Al5As3S3 (space group Pna21, orthorhombic) | ML-HSE06 | estimated energy band gap 2.7 eV
BrClO2TmY (space group P3m1, trigonal) | ML-HSE06 (remark: 4f levels left out) | estimated energy band gap 5.2 eV
Al3Br2NaSb2Se2Tl2 (space group P3m1, trigonal) | ML-HSE06 | estimated energy band gap 1.2 eV
Mg6PbSe12Sn2 (space group Cmm2, orthorhombic) | an ML model of an optimally tuned hybrid with spin-orbit coupling | estimated energy band gap 1.6 eV
thermessaite (AlF3K2O4S) | ML-HSE06 | estimated energy band gap 7.9 eV
F2RuS (space group P3121, trigonal) | ML-HSE06 | estimated energy band gap 1.5 eV
BrF6Sb (space group Fm-3m, cubic) | ML-HSE06 | estimated energy band gap 3.7 eV
Al5BiP4 (space group P21, monoclinic) | ML-DD-r²SCANH with spin-orbit coupling | estimated energy band gap 1.9 eV